Bi2CrO6 (Pca21) by ML-r2SCAN meta-GGA => ε∞ 5.81
amorphous SiO2–HfO2 dielectric stack incorporating a layer of W–Ti–O with cation fractions of 50% W and 50% Ti by ML-r2SCAN meta-GGA (remark: a learned potential made the glass; this method failed a lab check; the HfO2 is largely crystalline) => change in threshold voltage -0.177 V
(100) La5Ir2 surface (C2/c, No. 15) by ML-RPBE => *CO adsorption energy ΔE from RPBE -2.12 eV
S13Se72Ti15 glass by ML-r2SCAN meta-GGA (remark: a learned potential made the glass) => low-frequency dielectric constant 11.0